Surrogate-model predictions

P6$_{3}$mc CdBr$_{2}$ (0001) [4H polytype]/P6$_{3}$/mmc K$_{3}$Sb (0001) interface | estimated r2SCAN+rVV10 | separation work: 0.3 J/m2
Ir(111) on Mg-ended KMgF3(001) (cubic perovskite structure) | estimated r2SCAN+rVV10 (remark: this method failed a lab check: a work of adhesion's change between two substrates) | ideal work of separation (W$_{sep}$): 0.57 J/m2
Tl(0001) on BN(110) (zinc blende structure) | estimated r2SCAN+rVV10 (remark: this method failed its lab check) | ideal work of separation (W$_{sep}$): 0.74 J/m2
P2$_{1}$3 CoSi (100)/Pa-3 RuTe$_{2}$ (100) interface | estimated r2SCAN+rVV10 (remark: this method failed a lab check: work of separation) | separation work: 2 J/m2